Machine-learning estimates, not calculations

Calculations on a complex of a Cl atom occupying a N site and Sn in place of one Ga atom in wurtzite GaN with ML-estimated HSE06 yield a pair binding energy for a Fermi level at the valence band's top of -1.42 eV.
Calculations on N occupying one S site directly beside one In atom in place of a host Mo atom in 2H-MoS2 (space group P63/mmc) with ML-predicted HSE06 yield a charge-conserving binding energy for In_Mo(-1) + N_S(-1) → In_Mo–N_S(-2) of -0.06 eV.